Machine-learning estimates, not calculations

hafnon, HfSiO4, Ag on Si's site next to As on O's site; estimated HSE06; binding energy (attraction positive) for Ag_Si(-3) + As_O(-1) → Ag_Si–As_O(-4) -0.89 eV
zinc-blende GaP, In on Ga's site next to interstitial Co; estimated HSE06; neutral binding energy 0.08 eV
4H-silicon carbide (P6₃mc, no. 186), vanadium atom occupying a silicon lattice site complexed with a potassium interstitial defect; estimated HSE06; Eb (vanadium_{Si}⁰ + Kᵢ⁺ → (vanadium_{Si}–Kᵢ)⁺, energy released on pairing) 0.45 eV
zinc blende indium monophosphide (F-43m), substitutional Se impurity at the P site neighboring the vanadium interstitial; estimated HSE06; binding energy (positive if they attract) (Se_P(+1) + vanadium_i(+2) → Se_P–vanadium_i(+3)) -0.67 eV
tetragonal SrTiO3 (I4/mcm), F in place of one O atom paired with Mo substituting for Sr; ML-HSE06; binding energy (attraction positive) for F_O(+1) + Mo_Sr(0) → F_O–Mo_Sr(+1) 0.03 eV
baddeleyite-type HfO2, nearest-neighbour configuration of one Cr atom in an interstitial position and the Hf_i defect; ML-HSE06; pair binding energy for a Fermi level at the conduction band's bottom 0.75 eV
α-quartz SiO2, extra, interstitial hydrogen atom paired with a lithium interstitial; ML-estimated HSE06; binding energy (attraction positive) for H_i(+1) + Li_i(+1) → H_i–Li_i(+2) -1.15 eV
Si2N2O (Cmc21), Se atom occupying a N site next to a Be interstitial; surrogate HSE06; binding energy (positive if they attract) (between neutral defects) 0.84 eV
bixbyite Sc2O3, K in place of one Sc atom next to the Sc vacancy; estimated HSE06; binding energy (positive if they attract) (K_Sc(-1) + v_Sc(0) → K_Sc–v_Sc(-1)) 2.03 eV
MgO (Fm-3m), Al on Mg's site next to Nb on Mg's site; estimated HSE06; reaction energy gain for Al_Mg(+1) + Nb_Mg(0) + e⁻ → Al_Mg–Nb_Mg(0) 0.39 eV
bixbyite In2O3, 1NN complex of a single C interstitial with Nb on the In sublattice; estimated HSE06; E_B (neutral) 1.01 eV
wurtzite ZnO (P63mc), niobium atom occupying a zinc site beside substitutional lithium on the zinc sublattice; surrogate HSE06; stabilization energy of the pair in Li_Zn(-1) + Nb_Zn(+1) → Li_Zn–Nb_Zn(0) 0.6 eV
θ-Al2O3, F substituting for O and the In-on-Al substitution side by side; estimated HSE06; binding energy for E_F pinned at the valence band's top 0.11 eV
wurtzite AlN, interstitial Cl atom paired with the Be-on-Al substitution at nearest-neighbour distance; estimated HSE06; binding energy (Fermi level at mid-gap) 1.8 eV
sphalerite ZnSe, Mn at an interstitial site with Li substituting for Zn as its nearest neighbour; ML-estimated HSE06; fixed-charge binding energy (q = -1) 0.26 eV
bulk 2H-WS2, nearest-neighbor pair of iodine on the sulfur site and an arsenic atom occupying a tungsten site; ML-estimated HSE06; pair binding energy for a Fermi level at the conduction band's bottom 0.68 eV
wurtzite GaN, complex of a vacancy on the gallium site and a nickel atom at an interstitial site; ML-estimated HSE06; pair binding energy for a Fermi level at the valence band's top 1.43 eV
rutile SnO2 (P42/mnm), Y on the Sn sublattice next to one C atom in place of a host O atom; ML-estimated HSE06; binding energy when E_F lies at the valence band's top 2.59 eV
zinc-blende ZnTe, N at a Te site next to Nb at a Zn site; estimated HSE06; Fermi-level-dependent binding energy at the conduction band's bottom 0.05 eV
hexagonal La2O3 (P-3m1), Hf_La-Cr_i complex; surrogate HSE06; binding energy (positive if they attract) (Hf_La(+1) + Cr_i(+4) → Hf_La–Cr_i(+5)) 0.33 eV
diamond-cubic Ge, 1NN complex of Zr on the Ge sublattice with the P_Ge substitutional defect; ML-estimated HSE06; energy gain upon P_Ge(+1) + Zr_Ge(0) → P_Ge–Zr_Ge(+1) 0.36 eV
h-BN (P63/mmc), nearest-neighbour pair of a single Mg atom replacing B and one Zr atom in place of a host B atom; ML-HSE06; energy gain upon Mg_B(-1) + Zr_B(0) → Mg_B–Zr_B(-1) 0.87 eV
zinc-blende GaAs, N on As's site next to interstitial Cr; ML-predicted HSE06; reaction energy gain for N_As(0) + Cr_i(+1) → N_As–Cr_i(+1) 0.25 eV
bixbyite Y2O3, C_O substitutional defect next to the Ga-on-Y substitution; ML-HSE06; binding energy (attraction positive) for C_O(+6) + Ga_Y(0) → C_O–Ga_Y(+6) 1.78 eV